{"formula": "triclinic Nb3Y11O24", "sg": "P1", "xc": "ML-r²SCAN+rVV10", "bulk modulus B0 [GPa]": 157}
{"formula": "two-layer NiGa2S4", "xc": "ML-r²SCAN+rVV10", "remark": "this method failed a lab check", "work of adhesion (Wad) [J/m²]": 0.271}